Estimated by a model fitted to DFT

polar orthorhombic HfO2, substitutional Ni on the Hf site with the Hf vacancy as its nearest neighbour | ML-HSE06 | reaction energy gain for Ni_Hf(-1) + v_Hf(0) → Ni_Hf–v_Hf(-1) 1.24 eV
4H-SiC, P substituting for Si with a vacancy left by a missing C atom as its nearest neighbour | ML-predicted HSE06 | binding energy (positive if they attract) (P_Si(+1) + v_C(+2) → P_Si–v_C(+3)) -0.62 eV
α-Al2O3 in R-3c, single Re atom replacing Al directly beside an interstitial Cu atom | ML-HSE06 | complex binding energy, Re_Al(-2) + Cu_i(-1) → Re_Al–Cu_i(-3) 1.25 eV
silicon, Se_Si-Mn_i pair | ML-estimated HSE06 | binding energy of the neutral pair 1.05 eV
wurtzite GaN, nearest-neighbour configuration of the V_N defect and Sr at a site normally held by Ga | estimated HSE06 | reaction energy gain for Sr_Ga(0) + v_N(+2) → Sr_Ga–v_N(+2) 2.73 eV